orthorhombic LaZnGe2 (#63) by ML-r2SCAN → plasma frequency 4.40 eV
hexagonal AlGaTaCo (#191) by ML-r2SCAN → plasma frequency 2.75 eV
orthorhombic Pd8NiGa8Tb3 (#40) by ML-r2SCAN → plasma energy in r2SCAN 3.71 eV
Ca8Fe3C8 (C2/m) by ML-r2SCAN → plasma frequency 1.23 eV
Pt6PdAl5 (Immm) by ML-r2SCAN → plasma frequency 4.96 eV
triclinic Sn5Pt4Ge (#2) by ML-r²SCAN, from the Fermi surface → mean plasma frequency 4.78 eV
monoclinic InLa4Te2Se (#10) by ML-r²SCAN+rVV10 → plasma frequency 2.74 eV
rhombohedral Ca6C32F7 (#146) by ML-r2SCAN → plasma frequency 3.50 eV
orthorhombic AgNi3As3 (#74) by ML-r²SCAN+rVV10 → plasma frequency 4.04 eV
rhombohedral Ni2Ru7Sr3 (#166) by ML-r2SCAN → plasma frequency 3.28 eV
monoclinic Al3Pd2Zr4 (#12) by ML-r2SCAN → plasma frequency 2.80 eV
La2Zn3P4 (Amm2) by ML-r²SCAN+rVV10 → plasma frequency 1.04 eV
rhombohedral SnOs3Mg3 (#166) by ML-r2SCAN → plasma frequency 3.12 eV
tetragonal Zn9AuPd2 (#123) by ML-r2SCAN → plasma frequency 7.94 eV
trigonal Pd10Sn6Ag5Ga4 (#164) by ML-r2SCAN → plasma frequency 5.28 eV
Zr2TaAl9Cu12 (P2/m) by ML-r2SCAN → plasma frequency 3.39 eV
orthorhombic AuIrTa (#63) by ML-r2SCAN → plasma frequency 4.42 eV
tetragonal ReW3Si8 (#123) by ML-r2SCAN → plasma frequency 3.36 eV
orthorhombic Ni2Ga6Cr3Al4 (#66) by ML-r2SCAN → plasma frequency 2.15 eV
Ti5Re2B6 (Cmmm) by ML-r²SCAN, from the Fermi surface → mean plasma frequency 3.38 eV
orthorhombic SnIrLa3 (#65) by ML-r2SCAN → plasma frequency 2.42 eV
tetragonal Al2GaTa (#139) by ML-r2SCAN → plasma frequency 2.15 eV
monoclinic GaWTa4 (#12) by ML-r2SCAN → plasma frequency 3.95 eV
cubic RuIrV2 (#225) by ML-r2SCAN → plasma energy in r2SCAN 4.67 eV